Surrogate-model predictions

F-43m CdS(100) on Fm-3m SrO(100) by ML-r2SCAN+rVV10 -> work of separation 0.83 J/m²
Immm CsO (011) covered by Pna21 MgSiN2 (100) by ML-r2SCAN+rVV10 -> work of separation 0.63 J/m²
P-62m Pt2Ge (10-11) covered by Pm-3n V3Si (100) by ML-r2SCAN+rVV10 -> work of separation 4.49 J/m²
Fm-3m NbC (100) covered by P4/mbm Nb3B2 (100) by ML-r2SCAN+rVV10 -> work of separation 4.17 J/m²
I4/mmm TiH2 (101) covered by Fm-3m ZrN (100) by ML-r2SCAN+rVV10 -> work of separation 1.62 J/m²
Ag (111) on a zircon-structured ScPO4 (100) substrate by ML-r2SCAN+rVV10 (remark: this method failed a lab check: a work of adhesion's change between two substrates) -> work of separation 0.56 J/m²
NiAl (110) on a Ti-terminated Mn5Si3-structured Ti5Si3 (10−11) substrate by ML-r2SCAN+rVV10 (remark: this method has passed no lab check, and failed one on pairs that react) -> work of separation 3.18 J/m²
P63/mmc Zr (10-10) covered by I4/mcm Hf2Si (001) by ML-r2SCAN+rVV10 -> work of separation 3.6 J/m²